Predictions of a model fitted to DFT for real and hypothetical materials:

Cu6GeMoS8 [F-43m] / ML-HSE06 with spin-orbit coupling where it matters, averaged at 300 K, over all directions / avg. mh* at the HSE06 level: 1.11 m_e
monoclinic Na3InNi3P3IrO18 [C2/c] / ML-r2SCAN+U / valence-band hole effective mass: 8.0 m_e